Learned estimates of DFT results (not simulated directly):

## intermetallic ScCa₂Bi (F-43m)
ML-r2SCAN results
root mean square (RMS) electron velocity on the Fermi surface: 3.40 ×10⁵ m/s

## SrRh2Si2 (I4/mmm)
ML-r2SCAN results
remark: probably metallic, and in good metals electrons carry most of the heat
minimum phonon thermal conductivity: 0.98 W m-1 K-1